Estimated by a model fitted to DFT

Within ML-estimated r²SCAN+rVV10, YSi₂(112̄0) (P6/mmm) on Zr₅Te₆(101̄0) (P3̄m1) is found to have a separation work of 1.2 J/m2.
LiBr(110) (Fm3̄m) on GaAs(110) (F4̄3m) was studied in ML-estimated r²SCAN+rVV10, where its separation work equals 0.6 J/m2.